{"formula": "BaMgO₂", "sg": "P312", "xc": "ML-r2SCAN+U", "hole Frohlich coupling": 7.0}
{"formula": "Ca₄Zn₈Sb₃P₃O₃", "sg": "I4mm", "xc": "ML-r2SCAN+rVV10 and r2SCAN", "hole Frohlich coupling": 0.85}
{"formula": "Ag2SnSiSe4", "sg": "Pmn21", "xc": "ML-r2SCAN", "hole Frohlich coupling": 1.28}
{"formula": "C₂H₈B₂F₆LiNO", "sg": "Cmcm", "xc": "ML-r2SCAN+rVV10 and r2SCAN", "hole Frohlich coupling": 9.7}
{"formula": "SnSi3O8", "sg": "Immm", "xc": "ML-r2SCAN", "hole Frohlich coupling": 3.16}
{"formula": "Mg3Cu8Si4SnS16", "sg": "P-6m2", "xc": "ML-r2SCAN", "hole Frohlich coupling": 1.14}
{"formula": "Y₄Bi₄Te₉S₃", "sg": "C2", "xc": "ML-r2SCAN", "hole Frohlich coupling": 0.99}
{"formula": "CaCdTe2", "sg": "R-3m", "xc": "ML-r2SCAN+rVV10 and r2SCAN", "hole Frohlich coupling": 1.30}